At the ML-r2SCAN meta-GGA level, ZrBaPd2Cu2Al2 in P-4m2 shows a C12 of 60 GPa.

At the ML-r²SCAN+U level, tetragonal Ba₂TaVO₆ in No. 87 shows a C12 of 103 GPa.